All values below are estimates from a machine-learned model of what the named method would give, not calculations or measurements. Some random noise has been added.

As for single-layer WS₂ with O occupying one S site sitting right next to the As_S substitutional defect, the defect-pair binding energy (all species neutral, positive for attraction) with estimated HSE06 comes out at about 0.50 eV.
The segregation energy for one Ag atom in an interstitial position at the plane of contact between PdSi and Si(110) (remark: an idealized interface), according to estimated r²SCAN, is -2.0 eV.
Estimated r²SCAN work of separation (relaxed separated slabs minus the joined interface, per unit area, with the impurity on its preferred side) for an interface holding F impurities at 1.1e15 cm⁻² between Sn(100) and TiSi(001) (FeB structure) (remark: not checked against measurements): about 0.28 J/m².
For a system consisting of the Se_Si substitutional defect sitting between the amorphous HfSiO₄ film and the Si(100) surface (remark: an idealized interface; a learned potential made the glass), the estimated r²SCAN segregation energy is -1.8 eV.
If estimated HSE06 is used for In on Ge's site next to interstitial Cu in zinc-blende SiGe (F-43m, an ordered alloy), the resulting pairing energy (neutral defects, positive means attraction) is 1.5 eV.
Estimated r²SCAN | N substituting for Ge in the interfacial region of V₅Si₃/Ge(100) (remark: an idealized interface) | best-site segregation energy | -3.6 eV
